## La2RhAgC in #123
ML-r²SCAN results
interband ε_2 at 3 eV: 8